# Approximate values from a learned model

With ML-r2SCAN, we obtain for As4Ni3Sr2Zn in P2221 an Im ε_inter at ħω = 1 eV of 24.3.

Calculations on Pd4Pt5S4 in I4/m with ML-r2SCAN yield an Im ε_inter at ħω = 1 eV of 41.7.

Calculations on Sr9Nd2Co12Ru12 in I-43m with ML-r2SCAN yield an Im ε_inter at ħω = 1 eV of 37.0.

With ML-r2SCAN, we obtain for Ag6Co3Ge6Mg2 in P63/mmc an Im ε_inter at ħω = 1 eV of 41.3.